Estimated by a model fitted to DFT

According to ML-HSE06, La on Hf's site next to interstitial Li in HfO2 (space group Pca21) (remark: shallow levels aren't counted) has a trap level Et − Ev (+2/+1) of 0.48 eV.